Calculated results with some random noise added

{"compound": "hexagonal La2O3", "system": "Si at a La site next to a missing O atom", "method": "approximate HSE06", "binding energy (positive if they attract) (between neutral defects) [eV]": 0.86}
{"compound": "HfO2", "space_group": "Pca21", "system": "substitutional C on the O sublattice paired with a F atom occupying an O site", "method": "approximate HSE06", "-1/-3 charge-state transition energy above the VBM [eV]": 5.14}
{"compound": "wurtzite AlN", "system": "Hf_Al substitution", "method": "approximate HSE06", "thermodynamic charge transition level (+1/0) from the valence band [eV]": 4.71}
{"compound": "silicon", "system": "B on Si's site next to Zn on Si's site", "method": "approximate HSE06", "-1/-2 ionization level above the VBM [eV]": 0.96}
{"compound": "monoclinic ZrO2", "space_group": "P21/c", "system": "Ga_Zr-N_O complex", "method": "approximate HSE06", "transition level above valence band (+4/+3) [eV]": 0.89}
{"compound": "germanium", "system": "Bi substituting for Ge with As substituting for Ge as its nearest neighbour", "method": "approximate HSE06", "transition level above valence band (+2/0) [eV]": 0.15}
{"compound": "InGaZnO4", "space_group": "P2/m", "system": "nearest-neighbour pair of the F interstitial and Sn on the In sublattice, an ordered alloy", "method": "approximate HSE06", "remark": "Sn_In–F_i(+2) can rearrange into a lower defect; Sn_In–F_i(+1) is lower with its parts further apart; the host may rearrange around Sn_In–F_i(+1); Sn_In–F_i can rearrange into a lower defect", "E_C − ε(+2/+1) [eV]": 3.22}
{"compound": "rhombohedral LaAlO3", "system": "extra H atom between lattice sites as a nearest neighbour of substitutional Mg on the Al site", "method": "approximate HSE06", "binding energy of the -2 complex [eV]": -0.18}
{"compound": "SnO2", "system": "Sc substituting Sn and migrating via a Sn vacancy in the -5 charge state, rutile", "method": "approximate HSE06", "remark": "r2SCAN's barrier changed by -0.33 eV from the smaller supercell to the larger, so it may not be converged in the cell's size; The guest and the vacancy have formal charges of one sign, so they may repel, and be kept together only by the definition", "migration barrier (in all three dimensions) [eV]": 2.22}
{"compound": "bixbyite In2O3", "system": "substitutional nitrogen on the oxygen sublattice next to titanium in place of one indium atom", "method": "approximate HSE06", "transition level below conduction band (+2/0) [eV]": 0.81}
{"compound": "ZrSiO4", "space_group": "I41/amd", "system": "H_i-H_i complex", "method": "approximate HSE06", "energy lowering upon pairing, H_i(-1) + H_i(+1) → H_i–H_i(0) [eV]": 1.19}
{"compound": "cuprite Cu2O", "system": "chlorine atom occupying an oxygen site paired with a hydrogen interstitial", "method": "approximate HSE06", "remark": "the host may rearrange around Cl_O(-1); the host may rearrange around H_i(-1)", "fixed-charge binding energy for Cl_O(-1) + H_i(-1) → Cl_O–H_i(-2) [eV]": 0.85}